ML-r2SCAN+rVV10 with HSE06 band edges predicts that Pmn21 Ag3AsS4(010) on Cm ScAl3N4(010) [wurtzite (11-20)] has a valence band lineup (Ag3AsS4 measured from ScAl3N4) of 0.92 eV.
ML-HSE06+SOC gives In0.5Al0.5As0.375P0.625/In0.25Al0.75As0.5Sb0.5 (substrate: InP(001)) (remark: this method failed a lab check) a conduction band lineup (In0.25Al0.75As0.5Sb0.5 measured from In0.5Al0.5As0.375P0.625) of 0.27 eV.
ML-r2SCAN+rVV10 gives amorphous Si89Mg11 oxynitride with 46% N (remark: a learned potential made the glass) a dens. of 2.74 g/cc.
ML-r2SCAN meta-GGA gives O12Sc6Te in R-3, #148 a rigidity modulus of 86 GPa.
ML-r2SCAN+rVV10 predicts that monolayer BiOI contacted by Ir(110) has an unrelaxed work of adhesion of 0.97 J/m2.
ML-r2SCAN with HSE06's shift gives a-Se61Ge28Sb11 (remark: a learned potential made the glass; this method failed a lab check) a predicted Tauc bandgap E_g of 1.45 eV.
ML-r2SCAN meta-GGA predicts that Na6Nb2O16Se3 in C2, #5 (remark: without LO-TO splitting) has a maximum zone-center phonon frequency (no LO-TO splitting) of 924 1/cm.
ML-r2SCAN meta-GGA predicts that a (01-15) slab of CaF6Ti in R3m, #160 has an ionisation energy of 9.61 eV.